Machine-learning estimates, not calculations

Crystal; Method; Remark; Work of separation [J/m²]
BaAgSb(10-10)/ScNbO4(010) junction; ML-estimated r2SCAN+rVV10; -; 0.62
Nb5B6(010)/Ag2SiO3(001) junction; ML-estimated r2SCAN+rVV10; this method failed a lab check: work of separation; 3.12
film of Al(111) on RhSi(001); ML-estimated r2SCAN+rVV10; this method has passed no lab check, and failed one on pairs that react; 2.55
I4/m Hf5Te4(110) on I4/mcm Ba3SiO5(001); ML-estimated r2SCAN+rVV10; this method failed a lab check: work of separation; 1.26